{"formula": "BaYH5", "sg": "#33", "xc": "ML-r2SCAN", "rate of change of the band gap with pressure [meV/GPa]": -12}
{"formula": "BaV2O6", "sg": "C2/c", "xc": "ML-r2SCAN", "rate of change of the band gap with pressure [meV/GPa]": 5}
{"formula": "Rb3Tl9Te2Cl8", "sg": "P1", "xc": "ML-r²SCAN+rVV10", "rate of change of the band gap with pressure [meV/GPa]": -104}
{"formula": "K2MgTe4", "sg": "#122", "xc": "ML-r²SCAN+rVV10", "rate of change of the band gap with pressure [meV/GPa]": -21}
{"formula": "Ca5TeSe4", "sg": "#87", "xc": "ML-r²SCAN+rVV10", "rate of change of the band gap with pressure [meV/GPa]": -51}
{"formula": "MgNiMnO4", "sg": "Imma", "xc": "ML-r²SCAN+U", "rate of change of the band gap with pressure [meV/GPa]": 2}
{"formula": "Ag3Sr2SbO6", "sg": "#151", "xc": "ML-r2SCAN", "rate of change of the band gap with pressure [meV/GPa]": 24}
{"formula": "C12H22P6O10", "sg": "#2", "xc": "ML-r²SCAN+rVV10", "rate of change of the band gap with pressure [meV/GPa]": -2}
{"formula": "LiInI4", "sg": "P21/c", "xc": "ML-r²SCAN+rVV10", "rate of change of the band gap with pressure [meV/GPa]": -142}
{"formula": "Fr3CsTl4Cl16", "sg": "#42", "xc": "ML-r²SCAN+rVV10", "rate of change of the band gap with pressure [meV/GPa]": -39}
{"formula": "Be5Ge2As6", "sg": "#55", "xc": "ML-r²SCAN+rVV10", "rate of change of the band gap with pressure [meV/GPa]": -9}
{"formula": "Rb2O (rubidium monoxide)", "sg": "#166", "xc": "ML-r²SCAN+rVV10", "rate of change of the band gap with pressure [meV/GPa]": 144}